## Ga₉Ni₂Sc (I4/m, tetragonal), (110)-oriented surface
ML-r²SCAN results
E_vac − E_F: 4.22 eV